Machine-learning estimates, not calculations

{"compound": "Pm-3m ZrRu (111)/I4/mmm MoSi2 (001) stack", "method": "ML-r2SCAN+rVV10", "ideal work of separation [J/m^2]": 4.71}
{"compound": "Cmcm LaRh (001)/Pm-3m ZrRu (110) stack", "method": "ML-r2SCAN+rVV10", "ideal work of separation [J/m^2]": 2.75}
{"compound": "Fm-3m ZrN (100)/P42/nmc HgI2 (001) stack", "method": "ML-r2SCAN+rVV10", "remark": "this method failed a lab check: work of separation", "ideal work of separation [J/m^2]": 0.89}
{"compound": "Fm-3m NbC (100)/Pm-3m Ni3Si (100) stack", "method": "ML-r2SCAN+rVV10", "ideal work of separation [J/m^2]": 3.6}
{"compound": "P6322 Ni3N (10-11)/P-31m Ta2N (11-2-1) stack", "method": "ML-r2SCAN+rVV10", "ideal work of separation [J/m^2]": 4.66}
{"compound": "P63/mcm Y5Ge3 (10-10)/Fm-3m Na2Te (110) stack", "method": "ML-r2SCAN+rVV10", "remark": "this method failed a lab check: work of separation", "ideal work of separation [J/m^2]": 1.02}
{"compound": "CuAu (101) on a GeO2 (101) (rutile structure) substrate", "method": "ML-r2SCAN+rVV10", "remark": "this method failed a lab check: a work of adhesion's change between two substrates", "ideal work of separation [J/m^2]": 1.04}
{"compound": "Pm-3m VRh3 (100)/Pnma IrGe (001) stack", "method": "ML-r2SCAN+rVV10", "ideal work of separation [J/m^2]": 4.06}
{"compound": "P-3m1 TiTe2 (0001)/R-3m PtTe (0001) stack", "method": "ML-r2SCAN+rVV10", "ideal work of separation [J/m^2]": 0.5}
{"compound": "Fm-3m TaN(100) on Fd-3m Si(110)", "method": "ML-r2SCAN+rVV10", "remark": "this method failed a lab check: work of separation", "ideal work of separation [J/m^2]": 2.19}
{"compound": "P63/mmc Zn(0001) on Pm-3n Nb3Au(110)", "method": "ML-r2SCAN+rVV10", "ideal work of separation [J/m^2]": 3.41}
{"compound": "Pm-3m Fe4N (110)/P63/mmc Mo2GaC (0001) stack", "method": "ML-r2SCAN+rVV10", "ideal work of separation [J/m^2]": 4.85}
{"compound": "Pnma Ni2Si(100) on P-3m1 SiTe2(10-10)", "method": "ML-r2SCAN+rVV10", "ideal work of separation [J/m^2]": 2.68}
{"compound": "P3121 AlAsO4 (01-12)/P2/c MgWO4 (010) stack", "method": "ML-r2SCAN+rVV10", "ideal work of separation [J/m^2]": 0.97}
{"compound": "P4/nmm NdOBr (001)/I4/mmm Ba2ZnN2 (001) stack", "method": "ML-r2SCAN+rVV10", "ideal work of separation [J/m^2]": 0.45}
{"compound": "Cmc21 WP2 (010)/P21/c Ba2TiO4 (001) stack", "method": "ML-r2SCAN+rVV10", "remark": "this method failed a lab check: work of separation", "ideal work of separation [J/m^2]": 0.55}
{"compound": "Pt3Sn (111) on a WSi2 (001) (molybdenum disilicide structure) substrate", "method": "ML-r2SCAN+rVV10", "remark": "this method has passed no lab check, and failed one on pairs that react", "ideal work of separation [J/m^2]": 3.56}
{"compound": "Cmce P (010)/P-4m2 AlGaAs2 (100) [zincblende (110)] stack", "method": "ML-r2SCAN+rVV10", "ideal work of separation [J/m^2]": 0.24}
{"compound": "Pm-3m ScRh3 (100)/F-43m InSb (110) stack", "method": "ML-r2SCAN+rVV10", "remark": "this method failed a lab check: work of separation", "ideal work of separation [J/m^2]": 2.73}
{"compound": "P-62m TaN (11-20)/P63/mmc Hf3Al3C5 (0001) stack", "method": "ML-r2SCAN+rVV10", "ideal work of separation [J/m^2]": 3.47}
{"compound": "P63/mmc Ru(0001) on R-3 NaBiO3(0001)", "method": "ML-r2SCAN+rVV10", "remark": "this method failed a lab check: work of separation", "ideal work of separation [J/m^2]": 3.66}
{"compound": "P4/mmm TiAl (001)/R-3 NaBiO3 (0001) stack", "method": "ML-r2SCAN+rVV10", "remark": "this method failed a lab check: work of separation", "ideal work of separation [J/m^2]": 7.97}
{"compound": "Im-3m K (110)/R-3c Ti2O3 (11-20) stack", "method": "ML-r2SCAN+rVV10", "ideal work of separation [J/m^2]": 0.61}
{"compound": "P63/mmc Ti2InN (0001)/R-3m La2GeI2 (0001) stack", "method": "ML-r2SCAN+rVV10", "remark": "this method failed a lab check: work of separation", "ideal work of separation [J/m^2]": 0.62}